| Crystal | Symmetry | System | Method | Remark | Result |
|---|---|---|---|---|---|
| BaVGe2 | Cmcm | - | ML-DFT (r2SCAN) | - | stiffness matrix element C12 31 GPa |
| W5Se2 | I4/mmm | - | ML-r2SCAN+rVV10 | - | resistivity × MFP, worst axis 89 ×10⁻¹⁶ Ω m² |
| ordered In0.25Al0.75N | Cm | N vacancy defect, in the growth that favours it most | ML-r2SCAN with HSE06 band edges | further charges may be stable | defect formation energy ΔH_D,q (q = 0, E_F = E_V) 2.95 eV |
| ordered Zr0.25Ti0.75O2 | C2/c | - | ML-DFT (r2SCAN) | - | atomisation energy per atom 6.98 eV per atom |